At the ML-r2SCAN+rVV10 level, monoclinic MgRbCsBr₄ (P2₁/m, No. 11) shows an effective hole mass of 1.66 m_0.
According to ML-r2SCAN+rVV10, rhombohedral AuCs₃Se₂ (R3̄c, No. 167) has an effective hole mass of 3.8 m_0.
At the ML-r²SCAN level, Na4Li3Mo3O12Cl (P-43n) shows an effective hole mass of 31.0 m_0.
According to ML-r²SCAN, AgB2F7 (P41) has an effective hole mass of 31.9 m_0.